Surrogate-model predictions

V(111) on a TiO2(101) [P4_2/mnm] substrate by ML-r2SCAN+rVV10 (remark: this method failed a lab check: work of separation) => ideal work of separation (W_sep) 3.63 J/m2
ThTe(110) on a Zn3P2(001) substrate by ML-r2SCAN+rVV10 (remark: this method failed a lab check: work of separation) => ideal work of separation (W_sep) 0.95 J/m2
BaNbO3(100) on a Ba3V2O8(0001) substrate by ML-r2SCAN+rVV10 (remark: this method failed a lab check: work of separation) => ideal work of separation (W_sep) 1 J/m2
PaAs(100) on an AuSn(10-11) substrate by ML-r2SCAN+rVV10 => ideal work of separation (W_sep) 1.62 J/m2
ZrMo2(111) on a Ta2Te3(20-1) substrate by ML-r2SCAN+rVV10 => ideal work of separation (W_sep) 1.79 J/m2
Na(110) on a N-terminated Ta2N(11−21) substrate by ML-r2SCAN+rVV10 (remark: this method has passed no lab check, and failed one on pairs that react) => separation work 0.96 J/m2
PrMg(100) on a BaMoO3(110) substrate by ML-r2SCAN+rVV10 => ideal work of separation (W_sep) 2.43 J/m2
Li2S(110) on a Li2Te(111) substrate by ML-r2SCAN+rVV10 => ideal work of separation (W_sep) 0.56 J/m2
Pm-3m YB6(111) on Cmc21 Ge2ON2(100) by ML-r2SCAN+rVV10 (remark: this method failed a lab check: work of separation) => ideal work of separation (W_sep) 2.56 J/m2
Mo2GaC(0001) on a PrScO3(100) substrate by ML-r2SCAN+rVV10 (remark: this method failed a lab check: work of separation) => ideal work of separation (W_sep) 2.24 J/m2
P-3m1 Sb2Te(0001) on Pm-3m LaZn(100) by ML-r2SCAN+rVV10 => ideal work of separation (W_sep) 2.06 J/m2
Pm-3m TmAu(100) on Pca21 HfO2(110) by ML-r2SCAN+rVV10 (remark: this method failed a lab check: work of separation) => ideal work of separation (W_sep) 2.24 J/m2
Fd-3m Ge(110) on I-42d CuInS2(110) by ML-r2SCAN+rVV10 => ideal work of separation (W_sep) 1.68 J/m2
Ta2C(0001) on a NbSe2(0001) substrate by ML-r2SCAN+rVV10 => ideal work of separation (W_sep) 2.69 J/m2
Nb2Se9(001) on a PdSe2(001) substrate by ML-r2SCAN+rVV10 => ideal work of separation (W_sep) 0.24 J/m2
Imma BaAg2(112) on P63/mmc WSe2(0001) by ML-r2SCAN+rVV10 (remark: this method failed a lab check: work of separation) => ideal work of separation (W_sep) 0.75 J/m2
Pca21 ZrO2(100) on Fm-3m LuN(100) by ML-r2SCAN+rVV10 => ideal work of separation (W_sep) 1.73 J/m2
CuAlTe2(110) on a WSe2(0001) substrate by ML-r2SCAN+rVV10 => ideal work of separation (W_sep) 0.21 J/m2
C2/m TiO(20-1) on P63/mcm Y5Si3(10-10) by ML-r2SCAN+rVV10 => ideal work of separation (W_sep) 1.9 J/m2
YSi(111) on a SrMg2Sb2(10-11) substrate by ML-r2SCAN+rVV10 (remark: this method failed a lab check: work of separation) => ideal work of separation (W_sep) 0.97 J/m2
Sc5Ge3(0001) on a MnGa(001) substrate by ML-r2SCAN+rVV10 => ideal work of separation (W_sep) 2.84 J/m2
Cmce Ba2PdF6(100) on Fdd2 Ba3P4(100) by ML-r2SCAN+rVV10 => ideal work of separation (W_sep) 1.61 J/m2
Cu3Au(100) on a CuCl(100) substrate by ML-r2SCAN+rVV10 (remark: this method failed a lab check: work of separation) => ideal work of separation (W_sep) 1.7 J/m2
Ru(10-10) on a MgH2(100) substrate by ML-r2SCAN+rVV10 (remark: this method failed a lab check: work of separation) => ideal work of separation (W_sep) 2.48 J/m2